Within ML-PBEsol, Ca12Si3O16(OH)4 (P-42c) is found to have an estimated bandgap of 4.1 eV. AgSn2Se3 (P-3m1) was studied in ML-r2SCAN+rVV10, where its estimated bandgap equals 0.0 eV. Cu(NH3)Cl (I213) was studied in ML-r2SCAN, where its estimated bandgap equals 2.4 eV. La3Dy4ScSb2As6 (P-1) was studied in ML-r2SCAN (remark: 4f levels left out), where its estimated bandgap equals 0.0 eV.